Machine-learning estimates, not calculations

surrogate HSE06 predicts that B at the Al position paired with O at the N position (BAl–ON) in w-AlN (remark: shallow levels aren't counted) has a transition level ε(+1/-1) measured from the VBM of 5.05 eV.

ML-HSE06 gives a Co interstitial paired with a Cr interstitial (Co_i–Cr_i) in m-HfO2 (remark: shallow levels aren't counted) a transition level ε(+5/+4) measured from the VBM of 1.75 eV.

ML-estimated HSE06 predicts that Zn at the Si position paired with a F interstitial (Zn_Si–F_i) in quartz (SiO2) (space group P3221) (remark: shallow levels aren't counted) has a transition level ε(+1/0) measured from the VBM of 0.68 eV.

ML-predicted HSE06 gives Sr at the Al position paired with a K interstitial (Sr_Al–K_i) in sapphire (Al2O3) (remark: shallow levels aren't counted) a transition level ε(+1/0) measured from the VBM of 0.91 eV.